Estimated by a model fitted to DFT

| compound | method | remark | result |
|---|---|---|---|
| Ta(110) [Im-3m]/HgIn(10-14) [R-3m] interface | ML-predicted r²SCAN+rVV10 | - | work per unit area to separate the interface into two free surfaces 2.64 J m⁻² |
| TiGa3(001) [I4/mmm]/LaZn(100) [Pm-3m] interface | ML-predicted r²SCAN+rVV10 | - | work per unit area to separate the interface into two free surfaces 2.59 J m⁻² |
| P63/mmc C(0001) on P6/mmm AlB2(10-11) | ML-predicted r²SCAN+rVV10 | - | work per unit area to separate the interface into two free surfaces 0.38 J m⁻² |
| ScAl3(111) [Pm-3m]/Ag2F(10-10) [P-3m1] interface | ML-predicted r²SCAN+rVV10 | - | work per unit area to separate the interface into two free surfaces 2.73 J m⁻² |
| film of Ti(0001) on Ta2Si(101) | ML-predicted r²SCAN+rVV10 | this method has passed no lab check, and failed one on pairs that react | reversible work per unit area to separate the interface into two free surfaces 4.81 J m⁻² |
| AlB2(10-12) [P6/mmm]/SnSe(111) [Cmcm] interface | ML-predicted r²SCAN+rVV10 | this method failed a lab check: work of separation | work per unit area to separate the interface into two free surfaces 1.05 J m⁻² |
| CrB(010) [Cmcm]/MnAs(10-10) [P63/mmc] interface | ML-predicted r²SCAN+rVV10 | - | work per unit area to separate the interface into two free surfaces 2.96 J m⁻² |
| Mg3Sb2(10-11) [P-3m1]/Ag2BaS2(10-11) [P-3m1] interface | ML-predicted r²SCAN+rVV10 | - | work per unit area to separate the interface into two free surfaces 0.99 J m⁻² |
| Ti2GaN(10-11) [P63/mmc]/AlB2(0001) [P6/mmm] interface | ML-predicted r²SCAN+rVV10 | - | work per unit area to separate the interface into two free surfaces 3.79 J m⁻² |
| RuO2(110) [P42/mnm]/KInTe2(211) [I4/mcm] interface | ML-predicted r²SCAN+rVV10 | this method failed a lab check: work of separation | work per unit area to separate the interface into two free surfaces 0.96 J m⁻² |
| WTe2(001) [Pmn21]/W2B(211) [I4/mcm] interface | ML-predicted r²SCAN+rVV10 | - | work per unit area to separate the interface into two free surfaces 1.26 J m⁻² |
| Cd(10-10) [P63/mmc]/BaTiO3(110) [P4mm] interface | ML-predicted r²SCAN+rVV10 | this method failed a lab check: work of separation | work per unit area to separate the interface into two free surfaces 0.75 J m⁻² |
| CuS2(110) [Pa-3]/CaS(100) [Fm-3m] interface | ML-predicted r²SCAN+rVV10 | this method failed a lab check: work of separation | work per unit area to separate the interface into two free surfaces 0.48 J m⁻² |
| Ti3InN(100) [Pm-3m]/AgAlO2(10-10) [P63/mmc] interface | ML-predicted r²SCAN+rVV10 | this method failed a lab check: work of separation | work per unit area to separate the interface into two free surfaces 2.01 J m⁻² |
| Pmmn CuTe(001) on Pmn21 TaIrTe4(001) | ML-predicted r²SCAN+rVV10 | - | work per unit area to separate the interface into two free surfaces 0.3 J m⁻² |
| Mo2N(001) [I41/amd]/NiS(02-21) [R3m] interface | ML-predicted r²SCAN+rVV10 | - | work per unit area to separate the interface into two free surfaces 2.51 J m⁻² |
| Pt(111) [Fm-3m]/MgTe(11-20) [P63mc] interface | ML-predicted r²SCAN+rVV10 | this method failed a lab check: work of separation | work per unit area to separate the interface into two free surfaces 1.73 J m⁻² |
| Fm-3m MgO(100) on R-3m RbHoSe2(0001) | ML-predicted r²SCAN+rVV10 | - | work per unit area to separate the interface into two free surfaces 0.17 J m⁻² |
| TaNi2(112) [I4/mmm]/ScPdSb(100) [F-43m] interface | ML-predicted r²SCAN+rVV10 | this method failed a lab check: work of separation | work per unit area to separate the interface into two free surfaces 3.11 J m⁻² |
| Fm-3m SrF2(110) on Pm-3m SrZrO3(110) | ML-predicted r²SCAN+rVV10 | - | work per unit area to separate the interface into two free surfaces 0.99 J m⁻² |
| SrZrO3(101) [Pnma]/SiGe(110) [F-43m] interface | ML-predicted r²SCAN+rVV10 | - | work per unit area to separate the interface into two free surfaces 1.17 J m⁻² |
| Fm-3m Cu(110) on P21/c Ba2TiO4(001) | ML-predicted r²SCAN+rVV10 | this method failed a lab check: work of separation | work per unit area to separate the interface into two free surfaces 0.88 J m⁻² |
| Fm-3m PbS(100) on Pnnm RuAs2(010) | ML-predicted r²SCAN+rVV10 | - | work per unit area to separate the interface into two free surfaces 0.76 J m⁻² |
| SrTiO3(100) [Pm-3m]/InGaP2(001) [P-4m2] [zincblende (100)] interface | ML-predicted r²SCAN+rVV10 | - | work per unit area to separate the interface into two free surfaces 1.41 J m⁻² |
| Ga4GeO8(001) [C2/m]/Gd3BiO3(100) [C2/m] interface | ML-predicted r²SCAN+rVV10 | - | work per unit area to separate the interface into two free surfaces 1.37 J m⁻² |
| HfSi2(010) [Cmcm]/TaAs(001) [I41md] interface | ML-predicted r²SCAN+rVV10 | - | work per unit area to separate the interface into two free surfaces 4.37 J m⁻² |
| Hf3AlN(001) [Cmcm]/MgO(100) [Fm-3m] interface | ML-predicted r²SCAN+rVV10 | this method failed a lab check: work of separation | work per unit area to separate the interface into two free surfaces 0.87 J m⁻² |
| VTc(110) [Pm-3m]/V2C(110) [Pbcn] interface | ML-predicted r²SCAN+rVV10 | - | work per unit area to separate the interface into two free surfaces 5.06 J m⁻² |
| RuB2(001) [Pmmn]/BaI2(001) [Pnma] interface | ML-predicted r²SCAN+rVV10 | this method failed a lab check: work of separation | work per unit area to separate the interface into two free surfaces 1.03 J m⁻² |
| Ag(001) on NbO(110) (niobium monoxide structure) | ML-predicted r²SCAN+rVV10 | this method has passed no lab check, and failed one on pairs that react | reversible work per unit area to separate the interface into two free surfaces 2.04 J m⁻² |
| PtCoO2(0001) [R-3m]/SnS2(0001) [P-3m1] interface | ML-predicted r²SCAN+rVV10 | this method failed a lab check: work of separation | work per unit area to separate the interface into two free surfaces 2.8 J m⁻² |
| film of Fe(110) on V-terminated V3Si(001) | ML-predicted r²SCAN+rVV10 | this method has passed no lab check, and failed one on pairs that react | reversible work per unit area to separate the interface into two free surfaces 4.94 J m⁻² |